Estimates from a network trained on simulations for real and hypothetical materials (not first-principles results)

When NiVCl6 (R3) is calculated with ML-r²SCAN+U+rVV10 shifted to the HSE06 gap, the direct absorption coefficient at 589 nm is 0.0 per μm.

We ran ML-r²SCAN on MnAuSc2La (P4/mmm) and found that its Fermi velocity v_F (rms) is 2.84 ×10⁵ m/s.

We ran ML-r²SCAN on Mg3Sb6Se4S8 (P-42m) and found that its predicted band gap volume deformation potential is 2.01 eV.

When Ga2Au2YSr (P-3m1) is calculated with ML-r²SCAN, the cohesive energy E_c including the spin-orbit interaction is 3.92 eV atom⁻¹.

When Cd2I3Br (Pmm2) (calculated at 300 K) is calculated with ML-r²SCAN+rVV10, the cutoff frequency for 90% of the phonon heat transport is 58.1 cm-1.

When GaCo2Fe2Ge (Pmc21) is calculated with ML-r²SCAN, the DOS(E_F) is 0.450 per eV per atom.

When RbCaAcCl6 (P-31c) is calculated with ML-r²SCAN+rVV10, the predicted minimum direct band gap with spin-orbit coupling is 6.02 eV.

When AgNaLiCl3 (P21/m) is calculated with ML-r²SCAN+rVV10, the energy difference between the first and second conduction bands is 1.66 eV.

We ran ML-r²SCAN on Mg4RbP3 (P4/mmm) and found that its predicted minimum vertical gap between the valence and conduction bands is 1.95 eV.

We ran ML-r²SCAN+U shifted to the HSE06 gap on Rb8Fe3O8 (C2/m) and found that its predicted absorption edge offset above E_g is 0.259 eV.

We ran ML-r²SCANh on PtSrS3 (Pnma) and found that its density ρ is 5.99 g/cm^3.

We ran ML-r²SCAN on Fe4Mg3Ba3Si6 (P-3m1) and found that its resistivity–mean free path product (ρλ) is 46.5 ×10⁻¹⁶ Ω m².

We ran ML-r²SCAN shifted to the HSE06 gap on Mg2Cu(BO3)2 (C2/m) and found that its E_onset (direct absorption, α = 1/μm) is 3.97 eV.

We ran ML-r²SCAN+rVV10 on Y2CaBaSe4 (P2/m) and found that its optical dielectric constant (real part, 633 nm) is 0.2.

We ran ML-r²SCAN on Zr3Sc3Be4Ni6Pd6 (P4/mmm) and found that its reflectivity at 633 nm is 54.7 %.

When RhNiAsO (P4/nmm) is calculated with ML-r²SCAN, the E_coh is 4.55 eV atom⁻¹.